Predictions of a model fitted to DFT for known or invented materials (not simulated directly)

According to ML-r2SCAN, quasi-harmonic to first order, MgScO2 (space group R-3m) has a mean linear thermal expansion at 300 K by r2SCAN of 11.2 10⁻⁶/K.

At the ML-r2SCAN, quasi-harmonic to first order level, Sm4MgGa6Co6 (space group Im-3m) shows a mean linear thermal expansion at 300 K by r2SCAN of 13.8 10⁻⁶/K.

According to ML-r2SCAN, quasi-harmonic to first order, lanthanum trifluoride (space group Cmcm) has a mean linear thermal expansion at 300 K by r2SCAN of 14.1 10⁻⁶/K.

According to ML-r2SCAN, quasi-harmonic to first order, FeCoGa (space group P-3m1) has a mean linear thermal expansion at 300 K by r2SCAN of 13.0 10⁻⁶/K.

At the ML-r2SCAN meta-GGA level, Sr3Fe2N4 (space group Pnna) shows a mean linear thermal expansion at 300 K of 9.9 ppm/K.

According to ML-r2SCAN meta-GGA, K4Zn4GaGe7Ir8 (space group P4/nmm) has a mean linear thermal expansion at 300 K of 15.0 ppm/K.

At the ML-r2SCAN, quasi-harmonic to first order level, Nd4Sc5Al5Rh4Pb6 (space group C2/m) shows a mean linear thermal expansion at 300 K by r2SCAN of 11.8 10⁻⁶/K.

According to ML-r2SCAN meta-GGA, YCoRhSi2 (space group I-4m2) has a mean linear thermal expansion at 300 K of 8.2 ppm/K.

According to ML-r2SCAN, quasi-harmonic to first order, tantalum diboride (space group P6/mmm) has a mean linear thermal expansion at 300 K by r2SCAN of 7.1 10⁻⁶/K.

At the ML-r2SCAN+rVV10, quasi-harmonic to first order level, Ti5Fe2Ru8Sn2B3 (space group C2/m) shows a mean linear thermal expansion at 300 K by r2SCAN of 7.0 10⁻⁶/K.

According to ML-r2SCAN+U+rVV10, Co5Ag2Bi2O14 (space group P4/m) has a mean linear thermal expansion at 300 K of 7.1 ppm/K.

At the ML-r2SCAN+rVV10, quasi-harmonic to first order level, NaMgBi (space group P4/nmm) shows a mean linear thermal expansion at 300 K by r2SCAN of 23.4 10⁻⁶/K.

According to ML-r2SCAN, quasi-harmonic to first order, Ru4AlSi3 (space group R3) has a mean linear thermal expansion at 300 K by r2SCAN of 6.3 10⁻⁶/K.

At the ML-r2SCAN meta-GGA level, Sr4Al6As4S19 (space group C2/c) shows a mean linear thermal expansion at 300 K of 10.4 ppm/K.

At the ML-r2SCAN meta-GGA level, fergusonite gadolinium orthoniobate shows a mean linear thermal expansion at 300 K of 10.4 ppm/K.

At the ML-r2SCAN, quasi-harmonic to first order level, BaNdIn3O7 (space group Cmm2) shows a mean linear thermal expansion at 300 K by r2SCAN of 8.2 10⁻⁶/K.

At the ML-r2SCAN+rVV10, quasi-harmonic to first order level, sodium hexahydroxogermanate(IV) (space group R-3) shows a mean linear thermal expansion at 300 K by r2SCAN of 24.4 10⁻⁶/K.

At the ML-r2SCAN meta-GGA level, Ti7V3InC2 (space group Cmcm) shows a mean linear thermal expansion at 300 K of 7.6 ppm/K.

According to ML-r2SCAN meta-GGA, ZrTi2W (space group P4/mmm) has a mean linear thermal expansion at 300 K of 7.3 ppm/K.

At the ML-r2SCAN, quasi-harmonic to first order level, B6WO12 (space group Ia-3d) shows a mean linear thermal expansion at 300 K by r2SCAN of 12.9 10⁻⁶/K.

According to ML-r2SCAN meta-GGA, SrSc7Si10 (space group P-42m) has a mean linear thermal expansion at 300 K of 11.6 ppm/K.

At the ML-r2SCAN, quasi-harmonic to first order level, Pd4Os2C (space group Fd-3m) shows a mean linear thermal expansion at 300 K by r2SCAN of 9.0 10⁻⁶/K.

According to ML-r2SCAN, quasi-harmonic to first order, Sr3In2Si4 (space group C2/m) has a mean linear thermal expansion at 300 K by r2SCAN of 13.6 10⁻⁶/K.

According to ML-r2SCAN meta-GGA, Pu3Te4IrPd (space group Pm-3n) has a mean linear thermal expansion at 300 K of 13.1 ppm/K.